Machine-learning estimates, not calculations

MgO (magnesium monoxide) in Fm-3m, Zr–Sn defect pair (Zr(Mg)–Sn(Mg))
functional: ML-estimated DFT-HSE06
remark: shallow levels aren't counted
(4+/2+) charge transition level above the VBM: 3.48 eV

α-quartz silicon(IV) oxide in P3221, Ga–Ag defect pair (Ga(Si)–Ag(Si))
functional: ML-estimated DFT-HSE06
remark: shallow levels aren't counted
(-/2-) charge transition level above the VBM: 2.76 eV

tetragonal rutile tin(IV) oxide, Sr–Ga defect pair (Sr(Sn)–Ga(Sn))
functional: ML-predicted DFT-HSE06
remark: shallow levels aren't counted
(-/2-) charge transition level above the VBM: 1.53 eV

monoclinic zirconium(IV) oxide in P21/c, F–As defect pair (F(i)–As(Zr))
functional: ML-estimated DFT-HSE06
remark: shallow levels aren't counted
(2+/+) charge transition level above the VBM: 0.35 eV

monoclinic hafnium(IV) oxide, Cu–Ag defect pair (Cu(Hf)–Ag(Hf))
functional: estimated DFT-HSE06
remark: shallow levels aren't counted
(3-/4-) charge transition level above the VBM: 2.4 eV

4H-carborundum in P63mc, Sn–Sc defect pair (Sn(C)–Sc(Si))
functional: surrogate DFT-HSE06
remark: shallow levels aren't counted
(4+/3+) charge transition level above the VBM: 0 eV

zinc-blende SiGe in F-43m, Pt–Ag defect pair (Pt(Ge)–Ag(Ge)), alloy with ordered site occupancy
functional: estimated DFT-HSE06
remark: shallow levels aren't counted
(+/0) charge transition level above the VBM: 0.11 eV

HfZrO4 in Pc, Li on Zr's site next to Te on O's site, an ordered alloy
functional: estimated DFT-HSE06
remark: shallow levels aren't counted
(3+/+) charge transition level above the VBM: 1.67 eV

wurtzite BeO in P63mc, Fe on Be's site next to Se on O's site
functional: ML-DFT-HSE06
remark: shallow levels aren't counted
(+/0) charge transition level above the VBM: 3.71 eV

α-Al2O3 in R-3c, Re on Al's site next to Zr on Al's site
functional: surrogate DFT-HSE06
remark: shallow levels aren't counted
(2+/+) charge transition level above the VBM: 3.91 eV

wurtzite GaN in P63mc, Cu on Ga's site next to Li on Ga's site
functional: ML-estimated DFT-HSE06
remark: shallow levels aren't counted
(2-/3-) charge transition level above the VBM: 1.8 eV

w-aluminium nitride, vanadium at an interstitial site neighboring N-site As
functional: ML-DFT-HSE06
remark: shallow levels aren't counted
(0/-) charge transition level above the VBM: 5.21 eV

diamond-cubic germanium in Fd-3m, Pd–Bi defect pair (Pd(Ge)–Bi(Ge))
functional: ML-predicted DFT-HSE06
remark: shallow levels aren't counted
(+/0) charge transition level above the VBM: 0.15 eV

zinc-blende gallium monoarsenide in F-43m, Mn–B defect pair (Mn(i)–B(Ga))
functional: ML-estimated DFT-HSE06
remark: shallow levels aren't counted
(2+/+) charge transition level above the VBM: 0.32 eV

CuAu-I ordered InGaAs2 in P-4m2, Zn–Ba defect pair (Zn(Ga)–Ba(Ga)), alloy with ordered site occupancy
functional: estimated DFT-HSE06
remark: shallow levels aren't counted
(+/0) charge transition level above the VBM: 0.05 eV

HfSiO4 in I41/amd, vacancy of Hf next to a vacancy of O
functional: ML-DFT-HSE06
remark: shallow levels aren't counted
(0/2-) charge transition level above the VBM: 1.78 eV

diamond cubic elemental silicon in Fd-3m, Na–P defect pair (Na(i)–P(Si))
functional: ML-estimated DFT-HSE06
remark: shallow levels aren't counted
(2+/0) charge transition level above the VBM: 0.84 eV

cubic Y2O3 in Ia-3, Fe on Y's site next to interstitial F
functional: ML-predicted DFT-HSE06
remark: shallow levels aren't counted
(2+/+) charge transition level above the VBM: 0.24 eV

h-boron nitride, C–As defect pair (C(i)–As(N))
functional: ML-DFT-HSE06
remark: shallow levels aren't counted
(-/2-) charge transition level above the VBM: 4.74 eV

sinoite (disilicon dinitride oxide), Ni–Ni defect pair (Ni(i)–Ni(i))
functional: ML-DFT-HSE06
remark: shallow levels aren't counted
(0/-) charge transition level above the VBM: 5.81 eV

beta-Si3N4 in P63/m, Hf on Si's site next to Zr on Si's site
functional: ML-DFT-HSE06
remark: shallow levels aren't counted
(+/0) charge transition level above the VBM: 0.04 eV

anatase TiO2 in I41/amd, C on Ti's site next to interstitial Mn
functional: estimated DFT-HSE06
remark: shallow levels aren't counted
(2+/+) charge transition level above the VBM: 2.79 eV

ZB indium monophosphide, C–Be defect pair (C(i)–Be(In))
functional: ML-predicted DFT-HSE06
remark: shallow levels aren't counted
(0/-) charge transition level above the VBM: 1.16 eV

beta-Ga2O3 in C2/m, C on Ga's site next to S on O's site
functional: ML-predicted DFT-HSE06
remark: shallow levels aren't counted
(5+/3+) charge transition level above the VBM: 1.14 eV